Estimates for ideal, clean interfaces

ML-predicted r2SCAN+rVV10 gives a tantalum nitride (100) [Fm-3m]/cesium(110) [Im-3m] junction a separation work of 0.43 J/m^2.